Estimates for ideal, clean interfaces

{"formula": "P-62m TaN(11-20) on P63/m Ti3Se4(10-10)", "xc": "surrogate r2SCAN+rVV10", "W_sep [J m-2]": 1.9}
{"formula": "hexagonal NbN(10-12)/PdCoO2(0001) interface", "xc": "surrogate r2SCAN+rVV10", "W_sep [J m-2]": 4.8}
{"formula": "I4/mmm In(001) on I-42d CuBS2(101)", "xc": "surrogate r2SCAN+rVV10", "remark": "this method failed a lab check: work of separation", "W_sep [J m-2]": 1.1}
{"formula": "BaO(110)/Os(0001) interface", "xc": "surrogate r2SCAN+rVV10", "remark": "this method failed a lab check: a work of adhesion's change between two substrates", "W_sep [J m-2]": 1.2}